Estimated by a model fitted to DFT

ML-predicted r2SCAN+rVV10 run on film of PdCu3(100) on Cr3C(011) finished: interface separation energy = 3.92 J/m^2
ML-predicted r2SCAN+rVV10 run on film of CuAl2(101) on Pd(111) finished: interface separation energy = 4.3 J/m^2
ML-predicted r2SCAN+rVV10 run on film of hexagonal Co(10-10) on Y2C3(100) finished: interface separation energy = 2.56 J/m^2
ML-predicted r2SCAN+rVV10 run on berlinite-structured AlPO4(10−12) with an Ir(001) overlayer (remark: this method failed a lab check: a work of adhesion's change between two substrates) finished: work of interfacial separation per unit area = 0.94 J/m^2
ML-predicted r2SCAN+rVV10 run on film of Ta2GaC(0001) on Ta4AlC3(0001) finished: interface separation energy = 6.4 J/m^2
ML-predicted r2SCAN+rVV10 run on film of Ti3AlN(100) on AlNbO4(001) (remark: this method failed a lab check: work of separation) finished: interface separation energy = 1.44 J/m^2
ML-predicted r2SCAN+rVV10 run on F-43m TbNiSb(110) on C2/c Ta2O5(110) finished: interface separation energy = 1.72 J/m^2
ML-predicted r2SCAN+rVV10 run on film of TmAu(110) on Y2BiO2(001) finished: interface separation energy = 2.04 J/m^2
ML-predicted r2SCAN+rVV10 run on P63/mmc Be(0001) on Pnnm CuSe2(101) finished: interface separation energy = 1.27 J/m^2
ML-predicted r2SCAN+rVV10 run on film of CuAl2(110) on ThS2(001) (remark: this method failed a lab check: work of separation) finished: interface separation energy = 1.16 J/m^2
ML-predicted r2SCAN+rVV10 run on film of Pd(111) on Li2S(111) (remark: this method failed a lab check: work of separation) finished: interface separation energy = 1.07 J/m^2
ML-predicted r2SCAN+rVV10 run on film of Ga2AsP(100) [zincblende (110)] on OsSb2(110) finished: interface separation energy = 0.82 J/m^2
ML-predicted r2SCAN+rVV10 run on film of AlInP2(100) [zincblende (110)] on BAs(110) finished: interface separation energy = 1.53 J/m^2
ML-predicted r2SCAN+rVV10 run on film of Ni3Sn4(001) on ThRh3(100) finished: interface separation energy = 4.56 J/m^2
ML-predicted r2SCAN+rVV10 run on film of Mo(110) on RuO2(100) finished: interface separation energy = 4.78 J/m^2
ML-predicted r2SCAN+rVV10 run on NiAl(110) on YPO4(100) (zircon structure) (remark: this method failed a lab check: a work of adhesion's change between two substrates) finished: work of interfacial separation per unit area = 0.71 J/m^2
ML-predicted r2SCAN+rVV10 run on P63/mmc NiAs(10-10) on Fddd Sc2Te3(001) (remark: this method failed a lab check: work of separation) finished: interface separation energy = 0.52 J/m^2
ML-predicted r2SCAN+rVV10 run on rock salt-structured MgO(001) with a K(110) overlayer (remark: this method failed a lab check: a work of adhesion's change between two substrates) finished: work of interfacial separation per unit area = 0.23 J/m^2
ML-predicted r2SCAN+rVV10 run on film of NiGe(101) on Pd2B(010) finished: interface separation energy = 2.86 J/m^2
ML-predicted r2SCAN+rVV10 run on film of BaSiN2(010) on SrNb2O6(010) finished: interface separation energy = 0.59 J/m^2
ML-predicted r2SCAN+rVV10 run on film of YPtSb(110) on Li2Te(110) finished: interface separation energy = 1.03 J/m^2
ML-predicted r2SCAN+rVV10 run on film of Nb3Au(100) on NbC(100) finished: interface separation energy = 3 J/m^2
ML-predicted r2SCAN+rVV10 run on film of InGaAs2(100) [zincblende (110)] on Na2PtO2(011) finished: interface separation energy = 0.5 J/m^2
ML-predicted r2SCAN+rVV10 run on film of TiSi2(001) [Fddd] on LaCuOSe(101) (remark: this method failed a lab check: work of separation) finished: interface separation energy = 1.48 J/m^2